# Output of a DFT surrogate

compound & symmetry & theory & electron effective mass [m_e] \\
\hline
ordered Nd$_{2}$Te$_{0.5}$Se$_{2.5}$ & P2$_{1}$/m & ML-r2SCAN+rVV10 & 0.4 \\
Zn$_{7}$MgSr$_{8}$S$_{16}$ & P1 & ML-HSE06 with spin-orbit coupling where it matters, over all directions & 0.3 \\
Tl$_{2}$B$_{2}$Se$_{7}$ & C2/c & ML-r2SCAN+rVV10 & 0.8 \\
HgMgO2 & R3m & ML-r2SCAN & 0.3 \\
C28H26Si2 & P-1 & ML-r2SCAN+rVV10 & 3 \\
Si3GeS6 & P21/m & ML-r2SCAN+rVV10 & 0.7 \\
BaY2Hf4S12 & C2/m & ML-r2SCAN+rVV10 & 0.8 \\
Bi$_{2}$Sr$_{3}$Ba$_{3}$N$_{2}$ & Cm & ML-r2SCAN+rVV10 & 0.4 \\
TiSeO3F2 & P21/m & ML-r2SCAN+rVV10 & 4 \\
ordered Ba$_{0.8}$Ca$_{0.2}$S & R$\bar{3}$m & ML-r2SCAN+rVV10 & 0.5 \\
Y$_{2}$CaTe$_{4}$ & Fd$\bar{3}$m & ML-r2SCAN+rVV10 & 0.5 \\
PaCaCs$_{2}$S$_{4}$ & P2/m & ML-r2SCAN+rVV10 & 1.6 \\